Surrogate-model predictions

With estimated HSE06 hybrid DFT, we obtain for a pair made of a gallium-for-zirconium substitution and a native oxygen interstitial in baddeleyite (zirconium dioxide) a pairing energy (positive means attraction) for Ga_Zr^- + O_i^2- ⇌ (Ga_Zr–O_i)^3- of 0.01 eV.